Surrogate-model predictions

- Fd-3m MgCu2(110) on Pm-3m HfRu(100): ML-estimated r2SCAN+rVV10 interfacial work of separation 3.7 J/m^2
- orthorhombic perovskite SrNbO3(010)/antifluorite Ir2P(100) junction: ML-estimated r2SCAN+rVV10 interfacial work of separation 4.04 J/m^2
- γ-Ni(111)/rhombohedral MgPSe3(0001) junction: ML-estimated r2SCAN+rVV10 (remark: this method failed a lab check: work of separation) interfacial work of separation 1.42 J/m^2
- CuAu(101)/B-terminated MgB2(10−14) (aluminium diboride structure) stack: ML-estimated r2SCAN+rVV10 (remark: this method has passed no lab check, and failed one on pairs that react) interfacial work of separation 2.15 J/m^2
- P-4m2 AlGaAs2(001) [zincblende (100)] on F-43m ZnSe(100): ML-estimated r2SCAN+rVV10 interfacial work of separation 1.78 J/m^2
- β-DyH2(111)/hexagonal ZnS(0001)A junction: ML-estimated r2SCAN+rVV10 (remark: this method failed a lab check: work of separation) interfacial work of separation 1.19 J/m^2
- bct In(101)/delafossite PtCoO2(11-20) junction: ML-estimated r2SCAN+rVV10 interfacial work of separation 2.13 J/m^2
- body-centered cubic Li(100)/cubic TmMg(100) junction: ML-estimated r2SCAN+rVV10 interfacial work of separation 1.46 J/m^2
- 3C-Ag(110)/α-V3S(110) junction: ML-estimated r2SCAN+rVV10 interfacial work of separation 2.09 J/m^2
- tetragonal MoSi2(110)/orthorhombic Ag3AsS4(010) junction: ML-estimated r2SCAN+rVV10 (remark: this method failed a lab check: work of separation) interfacial work of separation 1.52 J/m^2
- cubic CaO(100)/tetragonal Ba4Sb2O(001) junction: ML-estimated r2SCAN+rVV10 interfacial work of separation 0.49 J/m^2
- L12 ScRh3(110)/trigonal ZrTe2(0001) junction: ML-estimated r2SCAN+rVV10 interfacial work of separation 1.85 J/m^2